# Values estimated by a neural network for possibly hypothetical materials (not first-principles results)

Fe9Si6PdRh2 (space group Imm2); ML-r²SCAN; perceptual lightness L* 77.5
CuY₅Zn₄ (space group P4/mmm, No. 123); ML-r²SCAN; perceptual lightness L* 74.4
Se₃SrTa (space group P6₃/mmc, No. 194); ML-r²SCAN+rVV10; perceptual lightness L* 62.3
Ge₅Pd₄Sr₄Zn (space group P4̄m2, No. 115); ML-r²SCAN; perceptual lightness L* 79.4
YSc2Zn3O2 (space group P4/mmm); ML-r²SCAN; perceptual lightness L* 76.7
CuPdSc (space group P6̄2m, No. 189); ML-r²SCAN; perceptual lightness L* 74.1
AuCCoY₂ (space group P4/mmm, No. 123); ML-r²SCAN; perceptual lightness L* 73.9
Ti8Al4SiN3 (space group Imm2); ML-r²SCAN; perceptual lightness L* 76.2
Al₄B₂Mo₃ (space group Cmmm, No. 65); ML-r²SCAN; perceptual lightness L* 73.5
Al₆Mg (space group P4/mmm, No. 123); ML-r²SCAN; perceptual lightness L* 95.6
NPdSc₂Zn (space group P4/mmm, No. 123); ML-r²SCAN; perceptual lightness L* 69.1
GaRhRuZr (space group Pmmm, No. 47); ML-r²SCAN; perceptual lightness L* 77.5
BiCa₂PTi (space group P2₁/m, No. 11); ML-r²SCAN+rVV10; perceptual lightness L* 65.7
Sr3Pt7Ag2 (space group R-3m); ML-r²SCAN; perceptual lightness L* 81.9
AgBa₄In₃ (space group Pmm2, No. 25); ML-r²SCAN; perceptual lightness L* 74.3
Hf2Mo2Te3 (space group C2/m); ML-r²SCAN; perceptual lightness L* 72.2
Co₃Ga₄Ge (space group P3m1, No. 156); ML-r²SCAN; perceptual lightness L* 73.9
Ga₅La₆Rh₅Zn₃ (space group P422, No. 89); ML-r²SCAN; perceptual lightness L* 77.5
Ni₂PdSe₄ (space group Pc, No. 7); ML-r²SCAN; perceptual lightness L* 80.7
Fe₆₄Si₆₃Sn (space group Pm3̄m, No. 221); ML-r²SCAN; perceptual lightness L* 75.3
Ag₂MgSn (space group R3̄, No. 148); ML-r²SCAN; perceptual lightness L* 86.1
InRhZr₂ (space group P2₁/m, No. 11); ML-r²SCAN; perceptual lightness L* 76.7
Sc16SbAs3P3N9 (space group P63/mmc); ML-r²SCAN; perceptual lightness L* 65.2
NiRh2TlC (space group P4/mmm); ML-r²SCAN; perceptual lightness L* 76.8